Approximate values from a learned model (not calculations)

## LiPb(101̄1)/Sc₂Si₂O₇(110) Schottky contact
ML-r2SCAN+rVV10 with HSE06 band edges results
remark: this method failed a lab check
Schottky barrier to the conduction band: 1.0 eV

## junction between In₀.₉₃₇₅Al₀.₀₆₂₅As₀.₈₇₅Sb₀.₁₂₅ and AlAsSb (Sb fraction 0.8125) on a (001) GaSb substrate
ML-HSE06 with spin–orbit coupling results
remark: this method failed a lab check
VBO (first layer relative to the second layer): 0.0 eV